Machine-learning estimates, not calculations

* ferroelectric orthorhombic HfO2, complex of one Nb atom in place of a host Hf atom and Sc occupying one Hf site at nearest-neighbour separation: ML-HSE06 binding energy of the neutral pair 3.37 eV
* ZnTe (space group F-43m), Ru migration by the interstitial mechanism, zinc-blende, charge +1: ML-r2SCAN migration barrier 0.73 eV
* BN (space group F-43m), 1NN complex of the Sr_B substitutional defect with the N vacancy: ML-HSE06 binding energy with the Fermi level at mid-gap 4.17 eV
* sapphire (Al2O3), C on Al's site next to Cu on Al's site: estimated HSE06 neutral binding energy 4.51 eV
* HfZrO4 (space group Pc), nearest-neighbour configuration of the Si-on-Zr substitution and Re at a site normally held by Zr, an ordered alloy: surrogate HSE06 charge-conserving binding energy for Re_Zr(0) + Si_Zr(0) → Re_Zr–Si_Zr(0) 0.09 eV
* α-quartz SiO2, nearest-neighbor pair of an extra, interstitial F atom and an extra, interstitial Cu atom: ML-predicted HSE06 (remark: shallow levels aren't counted) position of the 0/-2 level above the VBM 6.74 eV
* wurtzite AlN, Te_N-Zn_Al complex: estimated HSE06 binding energy (positive if they attract) (between neutral defects) 5.57 eV
* beta-Ga2O3 (space group C2/m), Li substituting for Ga next to a V_Ga vacancy: ML-HSE06 neutral complex dissociation energy 1.56 eV
* rhombohedral LaAlO3, O on La's site next to Zn on La's site: ML-estimated HSE06 binding energy (positive if they attract) (O_La(-2) + Zn_La(-1) → O_La–Zn_La(-3)) 0.37 eV
* ZrO2 (space group P42/nmc), S_i in charge state +2, tetragonal: ML-estimated r2SCAN rate-limiting migration barrier 1.34 eV
* hexagonal La2O3 (space group P-3m1), nearest-neighbour pair of an extra C atom between lattice sites and Sr occupying one La site: ML-predicted HSE06 (remark: shallow levels aren't counted) location of ε(+3/+1) above the valence band edge 3.06 eV
* bixbyite In2O3, complex of an extra, interstitial chromium atom and an oxygen interstitial: ML-estimated HSE06 E_B (neutral) 2.01 eV
* silicon, Ga_Si-Pd_Si complex: surrogate HSE06 binding energy (positive if they attract) (Ga_Si(-1) + Pd_Si(+1) → Ga_Si–Pd_Si(0)) 0.8 eV
* Y3Al5O12 (space group Ia-3d), interstitial Pd atom carrying total charge +3, garnet: ML-HSE06 migration enthalpy 1.06 eV
* C (space group Fd-3m), missing C atom paired with interstitial F: ML-estimated HSE06 (remark: shallow levels aren't counted) ε(+1/0) − E_V 0.82 eV
* zinc-blende BAs, C on interstitial sites with charge +2: surrogate HSE06 diffusion barrier 1.25 eV